Surrogate-model predictions

Task: estimate the ML-estimated r2SCAN+rVV10 result for the cubic CoSi(111)/rhombohedral AgScO2(0001) interface (remark: this method failed a lab check: work of separation).
Answer: interfacial work of separation 2.6 J/m²

Q: What does ML-estimated r2SCAN+rVV10 give for Cmcm HfSi2(021) on Cmc21 WP2(010)?
A: The interfacial work of separation is 1.7 J/m².

Q: What does ML-estimated r2SCAN+rVV10 give for Co(0001) on TaC(110) (rock salt structure) (remark: this method has passed no lab check, and failed one on pairs that react)?
A: The interfacial work of separation is 4.5 J/m².

Q: What does ML-estimated r2SCAN+rVV10 give for the orthorhombic Nb3B4(101)/ε-GaSe(0001) interface (remark: this method failed a lab check: work of separation)?
A: The interfacial work of separation is 1 J/m².